# Machine-learning estimates for materials that may not exist

Q: What does ML-r²SCAN+rVV10 with HSE06 band edges give for a film of Ag(001) on Si2N2O(110)?
A: The n-type Schottky barrier is 4.24 eV.

Task: estimate the ML-r²SCAN result for Mo3SiO8 (I-42m).
Answer: effective hole mass 3.8 mₑ

Q: What does ML-r²SCAN+U give for Ba2YMn2FeO9 (P-3c1)?
A: The E_f is -2.64 eV/atom.

Q: What does ML-r²SCAN give for Nd2CrO6 (C2/c) (300 K)?
A: The phonon thermal conductivity of the isotopically pure crystal is 2.27 W/m·K.

Q: What does ML-r²SCAN+rVV10 with HSE06 band edges give for Mn on Ba's site in BaSe (Fm-3m) (remark: further charges may be stable)?
A: The (+/0) donor level above the valence band is 0.50 eV.

Task: estimate the ML-r²SCAN result for CsTmS2 (P63/mmc).
Answer: high-frequency dielectric constant ε_∞ (r2SCAN) 4.68

Task: estimate the ML-r²SCAN result for KAu(SO4)2 (P-1) (300 K).
Answer: phonon thermal conductivity of the isotopically pure crystal 1.29 W/m·K

Q: What does ML-PBEsol give for a neutral O vacancy defect in Zr24MnO47 (P1) (O-rich conditions)?
A: The energy of formation is 5.14 eV.

Task: estimate the ML-r²SCAN result for the crystalline MoAlN2–amorphous SiO2 interface (remark: a learned potential made the glass).
Answer: work of adhesion W_ad for rigid separation 1.42 J/m²

Q: What does ML-HSE06 give for a Zn-on-K antisite in K2Zn(H2Ta2O7)2·2H2O (P-1) (remark: further charges may be stable)?
A: The (+/0) donor level above the valence band is 4.11 eV.

Task: estimate the ML-r²SCAN result for Cs2Hf5O11 (C2/m).
Answer: bulk modulus B 88 GPa

Task: estimate the ML-r²SCAN+U and HSE06 result for In4Fe4Co3Bi4O22 (R3m).
Answer: ε_s 22.9

Q: What does ML-r²SCAN+rVV10 give for the (011) surface of BaAl2Se2S2 (Cccm)?
A: The ionization potential (IP) is 6.41 eV.

Task: estimate the ML-r²SCAN result for Tl2Sn4O6(CO3) (Cm).
Answer: effective hole mass 4.9 mₑ

Task: estimate the ML-r²SCAN+rVV10 result for the (0001) surface plane of Rh7Cu2 (P-31m).
Answer: WF 5.05 eV

Q: What does ML-r²SCAN give for the (112) surface plane of DyCuZnAl2 (I4mm)?
A: The surface energy γ is 1.42 J/m².

Q: What does ML-r²SCAN+rVV10 with HSE06 band edges give for a rosiaite-type PbSb2O6(10-12)/cubic BaSnO3(100) heterostructure?
A: The barrier height for holes going from PbSb2O6 to BaSnO3 is 0.64 eV.

Task: estimate the ML-r²SCAN+rVV10 result for the (110) surface plane of Rb2ZrAs2 (P-4m2).
Answer: ionization potential (IP) 2.71 eV

Task: estimate the ML-r²SCAN with HSE06 band edges result for interstitial Sb in Rb3In2Sb3 (Cmcm) (remark: further charges may be stable).
Answer: (0/-) acceptor level above the valence band 0.41 eV

Q: What does ML-r²SCAN+rVV10 give for 1L-PtTe2 contacted by Pb(111)?
A: The work of adhesion W_adh for rigid separation is 0.53 J/m².

Task: estimate the ML-TASK result for Mg2Al2O5 (P-3m1).
Answer: estimated bandgap 5.65 eV

Q: What does an ML model of the study of adsorption in HSE06 (starting from r²SCAN+rVV10's structures) give for the (110) surface plane of Ba2Si3 (Cmcm)?
A: The ΔE_H* (HSE06) is -0.32 eV.

Q: What does ML-r²SCANh give for Ga24TiGe5O48 (P2/m)?
A: The estimated bandgap is 3.96 eV.

Task: estimate the ML-r²SCAN and HSE06 result for Sr2Zn2OSe2F2 (I4/mmm).
Answer: high-frequency dielectric constant 4.43